Neural-network predictions for known or invented materials:

* orthorhombic Cu2 Si1 [Pnma], Cu–Si exchange defect, charge: 0: ML-DFT-r2SCAN E_f (close antisite pair) 0.69 eV
* orthorhombic S1 Sr2 Te1 [P2₁2₁2₁], Sr–Te exchange defect, charge: 0: ML-r²SCAN+rVV10 E_f (close antisite pair) 8.22 eV
* hexagonal Ba1 Nb4 O11 [P6₃22], Nb–Ba exchange defect, charge: 0: ML-DFT-r2SCAN E_f (close antisite pair) 4.17 eV
* tetragonal Ga3 Gd5 [P4/ncc], Ga–Gd exchange defect, charge: 0: ML-DFT-r2SCAN E_f (close antisite pair) 2.30 eV
* monoclinic O8 Si2 V3 [C2], Si–V exchange defect, charge: 0: ML-DFT-r2SCAN E_f (close antisite pair) 2.56 eV
* monoclinic Ca1 La8 Y2 [C2/m], Ca–Y exchange defect, charge: 0: ML-DFT-r2SCAN E_f (close antisite pair) -0.19 eV
* monoclinic Fe2 O5 Se1 [P2₁/c], Fe–Se exchange defect, charge: 0: ML-r²SCAN+U E_f (close antisite pair) 2.50 eV
* monoclinic Ca2 Ga1 O6 Sc1 [P2₁/c], Ga–Sc exchange defect, charge: 0: ML-DFT-r2SCAN E_f (close antisite pair) 0.15 eV
* V5Mn4Co [P4/mmm], V and Co on each other's sites, charge: 0: ML-DFT-r2SCAN E_f (close antisite pair) 0.24 eV
* hexagonal Cr1 Nb1 S5 Zr6 [P6₃/mmc], Nb–Cr exchange defect, charge: 0: ML-DFT-r2SCAN E_f (close antisite pair) 0.89 eV
* tetragonal Au1 K1 O5 Y2 [P4/mbm], Y–K exchange defect, charge: 0: ML-DFT-r2SCAN E_f (close antisite pair) 3.07 eV
* hexagonal Mo3 Sb1 Se3 [P6₃/m], Sb–Mo exchange defect, charge: 0: ML-r²SCAN+rVV10 E_f (close antisite pair) 5.00 eV